Correction: the ML-estimated transverse sound velocity of Ti2AlC0.35N0.65 is 5.3 km/s.

Correction: the ML-estimated transverse sound velocity of Zn0.01CrGa0.99 is 3.14 km/s.